At the ML-r2SCAN+rVV10 level, a two-layer ThLaTe6 slab (remark: this method failed a lab check) shows an interfacial work of separation of 0.364 J/m².
At the ML-HSE level, K2TeS2 (Cmc21, No. 36) shows a predicted band gap of 1.78 eV.
At the ML-r²SCAN level, CoSn2 on AlSb(001) shows an interface energy E_int of 0.59 J/m².
At the ML-r²SCAN level, Pb5(PO4)3I (P63/m, No. 176) shows an electron band mass of 0.62 mₑ.
According to ML-HSE06+SOC, the junction between Si and InxAl1−xAs (x = 0.25), coherently strained to (001)-oriented InP (remark: this method failed a lab check) has a conduction band discontinuity ΔEc (positive if higher in In0.25Al0.75As) of 0.88 eV.
According to ML-r²SCAN, AlW on amorphous HfO2 (remark: a learned potential made the glass) has an unrelaxed work of separation of 2.19 J/m².
At the ML-r²SCAN level, a-Si0.55La0.36Ca0.09O1.73 (remark: a learned potential made the glass) shows a static relative permittivity εr of 11.8.
According to ML-r2SCANh, MgBe7Cd8Si16P32 (P-4, No. 81) has a predicted band gap of 2.13 eV.
At the ML-HSE06+SOC level, the junction between Ge1−xSnx (x = 0.0625) and AlxGa1−xAs (x = 0.625), coherently strained to (001)-oriented Si0.25Ge0.75 (remark: this method failed a lab check) shows a valence band discontinuity ΔEv (positive if higher in Ge0.9375Sn0.0625) of 1.13 eV.
At the ML-r²SCAN level, Nb3Cu2PdRu6S18 (P6322) shows a G of 44.6 GPa.
At the ML-HSE06+SOC level, In0.5Ga0.5Sb/In0.9375Al0.0625As0.9375Sb0.0625 on GaSb(001) (remark: this method failed a lab check) shows a conduction band discontinuity ΔEc (positive if higher in In0.9375Al0.0625As0.9375Sb0.0625) of -0.72 eV.
According to ML-r²SCAN, La3SmLu3MnO12(010) (P1, No. 1) (from the bulk band edges) (remark: 4f levels left out) has a valence band maximum below the vacuum level of 4.05 eV.
According to ML-r2SCAN+rVV10, Li2La3CuP3I3 (P-1, No. 2) has a G of 18.7 GPa.
According to ML-r²SCAN, TaCuZnGa (Pmmm, No. 47) has a bulk modulus of 159 GPa.
At the ML-r2SCAN with HSE06 band edges level, the YSn3/α-Ga2O3 (11-20) interface (remark: this method failed a lab check) shows an n-type SBH of 0.73 eV.
According to ML-HSE, interstitial Hf in ScAlO3 (Cmc21) (remark: further charges may be stable) has a trap level Et − Ev (+/0) of 5.37 eV.
According to ML-r2SCAN+rVV10 with HSE06 band edges, a FeS2 (100)/CoAl2O4 (100) heterostructure has a valence band discontinuity ΔEv (positive if higher in FeS2) of 0.65 eV.
According to ML-r2SCAN+rVV10, MgTe2 (110) covered by AlF3 (01-12) (remark: this method failed a lab check) has a separation work of 0.82 J/m².
According to ML-r2SCAN+rVV10, a-Ta0.61La0.24Sn0.15O2.185 (remark: a learned potential made the glass) has a formation energy of -3.07 eV atom⁻¹.
At the ML-r2SCAN with HSE06 band edges level, carbon substituting for phosphorus (C_P) in Zn2SnSiP4 (I-4, No. 82) (remark: further charges may be stable) shows an acceptor ionization energy (0/−) of 0.05 eV.
According to ML-RPBE, La3Pd4Al4(110) (Immm, No. 71) has a RPBE adsorption energy of CO of -1.09 eV.
At the ML-HSE level, Na2NiO2 (Cmc21, No. 36) shows a predicted band gap of 3.78 eV.
According to ML-HSE06+SOC, the junction between InAs and In0.1875Al0.8125As0.8125Sb0.1875, coherently strained to (001)-oriented InAs (remark: this method failed a lab check) has a valence band discontinuity ΔEv (positive if higher in InAs) of 0.02 eV.
According to ML-r2SCAN+rVV10, hexagonal MoTe2 (0001) covered by ScB12 (111), coincidence cell 2 (remark: this method failed a lab check) has a separation work of 0.60 J/m².
According to ML-r²SCAN, the crystalline Pd3Ru/a-HfSiO4 interface (remark: a learned potential made the glass) has an unrelaxed work of separation of 0.83 J/m².
At the ML model of a dielectric-dependent hybrid+SOC level, La0.5Bi0.5ScO3/Y0.5Bi0.5ScO3 on BiAl0.5Y0.5O3(001) (remark: this method failed a lab check) shows a valence band discontinuity ΔEv (positive if higher in La0.5Bi0.5ScO3) of -0.07 eV.
At the ML-r²SCAN level, CoPt5As (P4/mmm) shows a ΔHf of -0.19 eV atom⁻¹.
At the ML-r²SCAN level, BaAl2Se4(010) (Cc, No. 9) shows a surface energy γ of 0.46 J/m².
According to an ML model of a dielectric-dependent hybrid+SOC, the junction between PbHfxTi1−xO3 (x = 0.5) and KTaO3, coherently strained to (001)-oriented PbHf0.5Ti0.5O3 (remark: this method failed a lab check) has a valence band discontinuity ΔEv (positive if higher in PbHf0.5Ti0.5O3) of 0.90 eV.
At the ML-r2SCAN with HSE06's shift level, a-Si0.96Zr0.04O2 (remark: a learned potential made the glass; this method failed a lab check) shows a predicted E_Tauc of 6.60 eV.
At the ML-HSE level, TlMoHBr6 (C2, No. 5) shows a predicted band gap of 1.09 eV.
At the ML-r2SCAN+rVV10 with HSE06 band edges level, a 6H SiC (0001)A/SrS2 (001) heterostructure, coincidence cell 2 shows a valence band discontinuity ΔEv (positive if higher in SiC) of -1.39 eV.